Estimates, from a fitted model

ML-estimated shear modulus [gigapascals]
Al6As, 36.2
BTeF7, 8.8
Nb3Rh0.3Co0.7, 88
LaAlCu2, 25.6
CdCoIrSe3, 29.1
Hf0.8Zr1.2SnC (P63/mmc), 83
GaNi1.8Co1.2, 63
Cu0.9Ni0.1, 54
NaAlSn2S6, 16.1
KHICl, 5.4
AgCdGaSe3, 16.9
TeBr4, 5.6
HgCoF3, 28.2
Pd7Al (Fm-3m), 51
TiNF, 76
Cd0.6Al0.4, 20.5